Surrogate-model predictions for possibly hypothetical materials (not calculations)

We ran ML-r2SCAN meta-GGA on Al2In5Ga3N10 (C2/c) and found that its bandgap (r2SCAN, SOC not included) is 0.95 eV.
We ran ML-r²SCAN+rVV10 shifted to the HSE06 gap on monoclinic C17H14BFNb2O2 (P2_1) and found that its predicted absorption onset relative to the band gap is 0.038 eV.